These calculated values have been blurred a little, so none is exact

approximate r2SCAN gives In_Al with a neighbouring V_Al [-3] in θ-Al2O3 a hopping barrier for long-range diffusion (along [0 1 0]) of 2.43 eV.